amorphous Si62Al32B6 oxide; ML-r2SCAN+rVV10 (remark: a learned potential made the glass); gravimetric density: 2.36 g/cm3
amorphous Si74Ca26 oxide; ML-r2SCAN (remark: a learned potential made the glass); static relative permittivity: 6.16
(104)-oriented tetragonal ZrInAs2 surface in No. 129; ML-RPBE; ΔE_N (RPBE): 0.30 eV
BaHfN2 in P4/nmm, Ba vacancy; ML-HSE06 (remark: further charges may be stable); (0/-1) level relative to the valence band maximum: 0.15 eV
Y6Mn3Ni7Ga2 in C2/m, (112) surface; ML-r2SCAN; surface energy γ: 1.48 J m-2
HfPd2Pt6 in Immm, (114) surface; ML-r2SCAN; surface energy γ: 1.77 J m-2
monoclinic BiZrO(PO4) in No. 15; ML-HSE06; high-frequency relative permittivity: 4.14
P-3m1 Ba3MgNb2O9(0001) on P21/c ZrO2(110); ML-r2SCAN+rVV10 with HSE06 band edges; VBM of Ba3MgNb2O9 relative to ZrO2: 0.00 eV